Surrogate-model predictions

{"formula": "Fm-3m Rh(111) on R-3m Sr3V2O8(0001)", "xc": "ML-predicted r2SCAN+rVV10", "remark": "this method failed a lab check: work of separation", "work of separation [J/m²]": 0.8}
{"formula": "Im-3m Ta(110) on Pnma PbCl2(001)", "xc": "ML-predicted r2SCAN+rVV10", "remark": "this method failed a lab check: work of separation", "work of separation [J/m²]": 1.6}
{"formula": "Ru₂B₃(101̄2) (P6₃/mmc)/KH(100) (Fm3̄m) junction", "xc": "ML-predicted r2SCAN+rVV10", "remark": "this method failed a lab check: work of separation", "work of separation [J/m²]": 1.2}
{"formula": "Pbca ZnAs(001) on P-3m1 Pd3P2S8(0001)", "xc": "ML-predicted r2SCAN+rVV10", "work of separation [J/m²]": 0.3}
{"formula": "Mo₅Si₃(101) (I4/mcm)/SiS₂(100) (Ibam) junction", "xc": "ML-predicted r2SCAN+rVV10", "remark": "this method failed a lab check: work of separation", "work of separation [J/m²]": 1.2}
{"formula": "Ni(110) (Fm3̄m)/BN(110) (F4̄3m) junction", "xc": "ML-predicted r2SCAN+rVV10", "remark": "this method failed a lab check: work of separation", "work of separation [J/m²]": 2.6}
{"formula": "SiC(110) (F4̄3m)/YScO₃(100) (Pnma) junction", "xc": "ML-predicted r2SCAN+rVV10", "work of separation [J/m²]": 2.7}
{"formula": "Fd-3m Ti2C(110) on P6/mmm AlB2(10-11)", "xc": "ML-predicted r2SCAN+rVV10", "work of separation [J/m²]": 4.5}
{"formula": "Cmcm CaTi2O4(001) on I41/amd YPO4(110)", "xc": "ML-predicted r2SCAN+rVV10", "remark": "this method failed a lab check: work of separation", "work of separation [J/m²]": 1}
{"formula": "Hf₅Si₃(101̄1) (P6₃/mcm)/PdHg(110) (P4/mmm) junction", "xc": "ML-predicted r2SCAN+rVV10", "work of separation [J/m²]": 3.1}
{"formula": "Pm-3m ZrIr3(111) on R-3m Bi2Te3(0001)", "xc": "ML-predicted r2SCAN+rVV10", "remark": "this method failed a lab check: work of separation", "work of separation [J/m²]": 1.7}
{"formula": "CoSi₂(111) (Fm3̄m)/Y₂C(0001) (R3̄m) junction", "xc": "ML-predicted r2SCAN+rVV10", "work of separation [J/m²]": 3.8}
{"formula": "Ir(001)/MgCO₃(101̄4)", "xc": "ML-predicted r2SCAN+rVV10", "remark": "this method failed a lab check: a work of adhesion's change between two substrates", "work of separation [J/m²]": 0.6}
{"formula": "Ag₂BaSnSe₄(001) (I222)/C(110) (Fd3̄m) junction", "xc": "ML-predicted r2SCAN+rVV10", "work of separation [J/m²]": 1.3}
{"formula": "V(111) (Im3̄m)/SmRh(111) (Pm3̄m) junction", "xc": "ML-predicted r2SCAN+rVV10", "work of separation [J/m²]": 4.2}
{"formula": "GdAlO₃(100) (Pnma)/HfSe₃(001) (P2₁/m) junction", "xc": "ML-predicted r2SCAN+rVV10", "work of separation [J/m²]": 0.7}
{"formula": "BaAg₂(112) (Imma)/CuGaS₂(110) (I4̄2d) junction", "xc": "ML-predicted r2SCAN+rVV10", "remark": "this method failed a lab check: work of separation", "work of separation [J/m²]": 1.3}
{"formula": "Ibam Ti6Ge5(010) on I4/m Hf5Te4(100)", "xc": "ML-predicted r2SCAN+rVV10", "work of separation [J/m²]": 1}
{"formula": "Immm CsO(011) on Immm Sr2PdO3(001)", "xc": "ML-predicted r2SCAN+rVV10", "work of separation [J/m²]": 0.3}
{"formula": "TmTl(110) (Pm3̄m)/Cu₂CdGeTe₄(110) (I4̄2m) junction", "xc": "ML-predicted r2SCAN+rVV10", "remark": "this method failed a lab check: work of separation", "work of separation [J/m²]": 1.5}
{"formula": "ZrRh₃(100) (Pm3̄m)/ZnSb(100) (Pbca) junction", "xc": "ML-predicted r2SCAN+rVV10", "remark": "this method failed a lab check: work of separation", "work of separation [J/m²]": 3.1}
{"formula": "Ce(001) on Nb2O5(100) (B-type pentoxide structure)", "xc": "ML-predicted r2SCAN+rVV10", "remark": "this method failed a lab check: a work of adhesion's change between two substrates", "work of separation [J/m²]": 2.5}
{"formula": "C(0001) (P6₃/mmc)/Te(101̄0) (P3₁21) junction", "xc": "ML-predicted r2SCAN+rVV10", "remark": "this method failed a lab check: work of separation", "work of separation [J/m²]": 0.2}
{"formula": "Pm-3m PrCd(111) on P63/m Ca5P3O12F(0001)", "xc": "ML-predicted r2SCAN+rVV10", "remark": "this method failed a lab check: work of separation", "work of separation [J/m²]": 1.3}